{"compound": "CaF2-type uranium dinitride", "method": "ML-HSE06", "high-frequency dielectric constant": 16.0}
{"compound": "KSbS2", "space_group": "P21/c", "method": "ML-r2SCAN and r2SCAN+rVV10", "high-frequency dielectric constant": 5.62}